{"formula": "largely disordered LaZn on amorphous HfO2", "xc": "ML-DFT (r2SCAN)", "remark": "a learned potential made the glass", "unrelaxed W_ad [J m-2]": 3.22}
{"formula": "crystalline CaSc in contact with a-Al2O3", "xc": "ML-DFT (r2SCAN)", "remark": "a learned potential made the glass", "unrelaxed W_ad [J m-2]": 3.83}
{"formula": "CrW on amorphous HfSiO4", "xc": "ML-DFT (r2SCAN)", "remark": "a learned potential made the glass", "unrelaxed W_ad [J m-2]": 1.85}
{"formula": "crystalline Au3Ta in contact with a-HfSiO4", "xc": "ML-DFT (r2SCAN)", "remark": "a learned potential made the glass", "unrelaxed W_ad [J m-2]": 1.23}
{"formula": "largely disordered OsV in contact with a-HfO2, interfacial oxygen 4.5 nm⁻²", "xc": "ML-DFT (r2SCAN)", "remark": "a learned potential made the glass", "unrelaxed W_ad [J m-2]": 3.22}
{"formula": "MoSc on amorphous HfSiO4", "xc": "ML-DFT (r2SCAN)", "remark": "a learned potential made the glass", "unrelaxed W_ad [J m-2]": 2.98}
{"formula": "Al3Fe in contact with a-HfSiO4, interfacial oxygen 4.5 nm⁻²", "xc": "ML-DFT (r2SCAN)", "remark": "a learned potential made the glass", "unrelaxed W_ad [J m-2]": 1.76}
{"formula": "Mo3Cd in contact with a-ZrO2", "xc": "ML-DFT (r2SCAN)", "remark": "a learned potential made the glass", "unrelaxed W_ad [J m-2]": 1.32}
{"formula": "crystalline Hf3YN4 in contact with a-HfSiO4", "xc": "ML-DFT (r2SCAN)", "remark": "a learned potential made the glass", "unrelaxed W_ad [J m-2]": 1.26}
{"formula": "crystalline Ti3Zn in contact with a-HfSiO4", "xc": "ML-DFT (r2SCAN)", "remark": "a learned potential made the glass", "unrelaxed W_ad [J m-2]": 3.03}
{"formula": "crystalline Ca3WC4 in contact with a-ZrO2, interfacial oxygen 2 nm⁻²", "xc": "ML-DFT (r2SCAN)", "remark": "a learned potential made the glass", "unrelaxed W_ad [J m-2]": 3.61}
{"formula": "AlY in contact with a-HfO2", "xc": "ML-DFT (r2SCAN)", "remark": "a learned potential made the glass", "unrelaxed W_ad [J m-2]": 3.04}
{"formula": "Nb3Sb on amorphous Al2O3 with 4.5 O/nm² between them", "xc": "ML-DFT (r2SCAN)", "remark": "a learned potential made the glass", "unrelaxed W_ad [J m-2]": 2.09}
{"formula": "crystalline V3Nb on amorphous HfO2 with 7 O/nm² between them", "xc": "ML-DFT (r2SCAN)", "remark": "a learned potential made the glass", "unrelaxed W_ad [J m-2]": 3.01}
{"formula": "BiPt in contact with a-HfSiO4", "xc": "ML-DFT (r2SCAN)", "remark": "a learned potential made the glass", "unrelaxed W_ad [J m-2]": 0.18}
{"formula": "Pb3Co in contact with a-HfO2", "xc": "ML-DFT (r2SCAN)", "remark": "a learned potential made the glass", "unrelaxed W_ad [J m-2]": 0.24}